Y0.5Si0.5O1.07N0.46 gate dielectric on ML MoS2
functional: ML-r²SCAN with hybrid band edges
remark: a learned potential made the glass; this method failed a lab check
conduction-band offset ΔE_c (insulator relative to the semiconductor): 2.74 eV

Cs2Y5Mn2Se7 (P-31c)
functional: ML-r2SCAN meta-GGA
ħω_p: 1.63 eV

HfMg3Sc6BiC8 (Cmc2_1)
functional: ML-r2SCAN meta-GGA
incompressibility: 115 GPa

Ir2Ni3 (1 0 7) (I4/mmm)
functional: ML-r2SCAN meta-GGA
work function Φ: 5.16 eV

monolayer InSe on Mo(110)
functional: ML-r²SCAN+rVV10
unrelaxed work of adhesion: 4.13 J m⁻²

monolayer SnS on 1T-TaSe2
functional: ML-r²SCAN+rVV10
unrelaxed work of adhesion: 0.36 J m⁻²

YMgAlS4 (Imma), at 300 K
functional: ML-r2SCAN meta-GGA
κ_lat without phonon-isotope scattering: 7.1 W/m-K

CaS(100) (Fm-3m)/RbN3(112) (I4/mcm) interface, fit 4
functional: ML-r²SCAN+rVV10
remark: this method failed a lab check
ideal work of separation (W_sep): 0.45 J m⁻²

V3GaAg2O10 (P2/m), temperature: 300
functional: ML-r2SCAN meta-GGA
direction-averaged phonon thermal conductivity of the isotopically pure crystal at 300 K from the Boltzmann transport equation with r2SCAN: 1.18 W/m-K

a-Ga24Si27Te49
functional: ML-HSE06 hybrid DFT
remark: a learned potential made the glass
estimated gap without tail states: 1.74 eV

SrTeS3 (P21/c)
functional: ML-HSE06 hybrid DFT
estimated band gap E_g: 2.51 eV

Y2Te2S (Pbcn)
functional: ML-HSE06 hybrid DFT
estimated band gap E_g: 1.37 eV

Rb3CsNi2F8 (P-3m1)
functional: ML-r2SCAN meta-GGA
m_e*: 7.9 m₀

HgRh2S4 (Fd-3m), diffusion of interstitial sulfur, path: the easiest
functional: ML-r²SCAN on a learned potential's paths
activation energy for migration: 0.53 eV

CoV3O9 (C2/c)
functional: ML-r²SCAN and HSE06
electronic part of the relative permittivity (ε_el): 4.36

bilayer AlMgTe
functional: ML-r²SCAN+rVV10
remark: this method failed a lab check
work of adhesion (W_ad): 0.254 J m⁻²

Li4Cr2Ti3V3O16 (Cm), at 300 K
functional: ML-r²SCAN+U
κ_lat without phonon-isotope scattering: 9.6 W/m-K

SrIn10GaBi8O30 (P2_1), neutral oxygen vacancy, O-rich
functional: ML-r2SCAN meta-GGA
E_form: 0.06 eV

amorphous Si47Bi33Zr20 oxide
functional: ML-r²SCAN+rVV10
remark: a learned potential made the glass
ΔE_f: -2.63 eV atom⁻¹

ZnGaOF3 (Pmn2_1)
functional: ML-r2SCAN meta-GGA
electronic part of the relative permittivity (ε_el): 2.84

BaAu4Ga (C2/m)
functional: ML-r2SCAN meta-GGA
estimated band gap E_g: 0.00 eV

MgZn2Cr3O8 (R-3m), (Mg_Cr + Cr_Mg) defect complex, charge: 0
functional: ML-r²SCAN+U
total energy change on exchanging the positions of two nearby atoms: 0.31 eV

tantalum containing dissolved chlorine at 750 kelvin
functional: ML-r2SCAN meta-GGA
free energy of grain boundary segregation: -1.91 eV

CaY2Zn24Ga3 (Pm)
functional: ML-r2SCAN meta-GGA
ħω_p: 4.18 eV

Cu (Fm-3m), dilute Ga solute
functional: ML-r2SCAN meta-GGA
solution enthalpy referenced to the pure solute element: -0.45 eV

a-P12Ge3Se59Te26
functional: ML-r2SCAN meta-GGA
remark: a learned potential made the glass
static k value: 16.7

a-Si0.85Sc0.08Ta0.07O1.501N0.329
functional: ML-HSE06 hybrid DFT
remark: a learned potential made the glass
estimated bandgap with tail states: 4.24 eV

Mg5Al2 (Ibam)
functional: ML-DFT-LDA
shear modulus G: 24.3 GPa

Ba2V(BO3)2 (C2/m)
functional: ML-HSE06 hybrid DFT
electronic part of the relative permittivity (ε_el): 3.36

La2PtAs2 (P63/mmc), (0001) surface
functional: ML-r2SCAN meta-GGA
E_surf: 1.28 J m⁻²

In0.0625Al0.9375As/Al0.25Ga0.75As0.0625P0.9375 on GaAs(001)
functional: ML-HSE06 + spin-orbit coupling
remark: this method failed a lab check
conduction band offset of the second layer with respect to the first layer: -0.13 eV

β-Al1.5In0.5O3/β-Al0.5Ga1.5O3 heterostructure, coherently strained to (−201)-oriented β-In0.5Ga1.5O3
functional: an ML model of a dielectric-dependent hybrid + spin-orbit coupling
remark: this method failed a lab check
conduction band offset of the second layer with respect to the first layer: -0.75 eV